1. Ag2CdSnTe4 [I-4, no. 82]: ML-r2SCAN shear modulus 13.2 GPa
2. Hf6Mn4Zn3W [P63/mmc, no. 194]: ML-PBEsol shear modulus 64 GPa
3. YAg3Ga4 [R-3m, no. 166]: ML-r2SCAN shear modulus 22.1 GPa
4. Li2NiZn [P63/mmc, no. 194]: ML-r2SCAN shear modulus 23.2 GPa
5. Dy2GeSe [I41/amd, no. 141]: ML-r2SCAN shear modulus 52 GPa
6. TaRhPt2 [Amm2, no. 38]: ML-r2SCAN+rVV10 shear modulus 122 GPa
7. Co3W5 [R-3m, no. 166]: ML-r2SCAN shear modulus 127 GPa
8. MgMnZrS4 [Imma, no. 74]: ML-r2SCAN shear modulus 24.0 GPa
9. Mn7Au6B28 [P6/m, no. 175]: ML-r2SCAN shear modulus 120 GPa
10. Si3Ag5Ir2Pd10Au10 [Pm, no. 6]: ML-r2SCAN shear modulus 36.4 GPa
11. LaAs5O14 [P-1, no. 2]: ML-r2SCAN shear modulus 51 GPa
12. ErMn2Ge2 [I4/mmm, no. 139]: ML-r2SCAN shear modulus 54 GPa
13. Be3Co5Ni2Bi7 [P31m, no. 157]: ML-r2SCAN+rVV10 shear modulus 33.9 GPa
14. Ag2Rh2TiS6 [P-31m, no. 162]: ML-r2SCAN shear modulus 20.3 GPa
15. Sr2PtP [P21/m, no. 11]: ML-r2SCAN shear modulus 26.9 GPa
16. BaGa4P4Se [Imm2, no. 44]: ML-r2SCAN+rVV10 shear modulus 39.9 GPa